# Approximate values from a learned model

ML-r2SCAN+rVV10 run on P2Te2S in P21/c, monoclinic finished: energy of formation = 0.01 eV per atom
ML-r2SCAN with HSE06 band edges run on C13H17BrN2O in P21, monoclinic, As dopant on a N site (As_N), in the growth that favours it most (remark: further charges may be stable) finished: formation energy with Fermi level in mid gap = 1.40 eV
ML-r2SCAN and r2SCAN+rVV10 run on K3BP2 in C2/c finished: static permittivity = 7.7
ML-DFT (r2SCAN) run on V2NiS in P63/mmc, hexagonal finished: bulk modulus = 144 GPa
an ML model of the study of adsorption in HSE06 (starting from r2SCAN+rVV10's structures) run on Nd3Ag3Ga8 in Immm, orthorhombic, (123) surface finished: adsorption energy of H by HSE06 = -0.34 eV
ML-r2SCAN+rVV10 run on La(111) on a NaCl(001) (rock salt type) substrate (remark: this method failed a lab check) finished: work of separation = 0.42 J/m²
ML-DFT (r2SCAN) run on BaAl2ZrO6 in Pbcn, orthorhombic, (110) surface finished: ionization potential = 6.01 eV
ML-DFT (r2SCAN) run on Cr2Zn2SiB4 in Immm, orthorhombic, (101) surface finished: surface energy = 1.44 J/m²
ML-r2SCAN with HSE06's shift run on amorphous B42Fe40Zr18 oxide (remark: a learned potential made the glass; this method failed a lab check) finished: estimated Tauc gap = 4.31 eV
ML-DFT (r2SCAN) run on Y2Zr4Al17Co2Ni3Pt5 in Cmcm, orthorhombic finished: plasma frequency = 2.93 eV
ML-r2SCAN with HSE06's shift run on glassy Zr-Ti-Hf-O (cation ratio Zr:Ti:Hf = 41:40:19) (remark: a learned potential made the glass; this method failed a lab check) finished: estimated Tauc gap = 4.29 eV
ML-hybrid DFT (HSE06) run on Cd3Te2Se in Cc, Er on Cd's site (remark: further charges may be stable; 4f levels left out) finished: transition level above valence band (+1/0) = 1.47 eV
ML-r2SCAN with HSE06's shift run on glassy Se-Te (12 at.% Te, balance Se) (remark: a learned potential made the glass; this method failed a lab check) finished: estimated Tauc gap = 1.22 eV
ML-DFT (r2SCAN) run on crystalline CuNi/a-HfO2 stack (remark: a learned potential made the glass) finished: unrelaxed work of separation = 1.22 J/m²
ML-DFT (r2SCAN) run on ScLa3Fe8 in R3m, rhombohedral finished: energy of formation = 0.13 eV per atom
ML-r2SCAN+rVV10 with HSE06 band edges run on P21/m Ta2Se3(10-1) on Cmcm Ca3VN3(001) (remark: this method failed a lab check) finished: electron barrier = 0.88 eV